| Compound | Symmetry | Functional | Free-carrier plasma frequency [eV] |
|---|---|---|---|
| Ca16Ni3Au4Se3 | Cmmm, #65 | ML-r2SCAN | 1.98 |
| Y5In2Te2 | Cmce, #64 | ML-r2SCAN+rVV10 | 1.54 |